{"compound": "(Mo,Be)Ox-inserted amorphous SiO2/HfO2 (inserted cations: 75% Mo, 25% Be)", "method": "ML-r2SCAN", "remark": "a learned potential made the glass; this method failed a lab check; the HfO2 is largely crystalline", "threshold shift [V]": -0.12}
{"compound": "(Cs,Sr)Ox-inserted amorphous SiO2/HfO2 (inserted cations: 75% Cs, 25% Sr)", "method": "ML-r2SCAN", "remark": "a learned potential made the glass; this method failed a lab check; the HfO2 is largely crystalline", "threshold shift [V]": -2.06}
{"compound": "(Ac,Pa)Ox-inserted amorphous SiO2/HfO2 (inserted cations: 75% Ac, 25% Pa)", "method": "ML-r2SCAN", "remark": "a learned potential made the glass; this method failed a lab check; the HfO2 is largely crystalline", "threshold shift [V]": -0.45}
{"compound": "amorphous SiO2/HfO2 with an oxide layer of 75% Ag and 25% In", "method": "ML-r2SCAN", "remark": "a learned potential made the glass; this method failed a lab check; the HfO2 is largely crystalline", "threshold shift [V]": -0.81}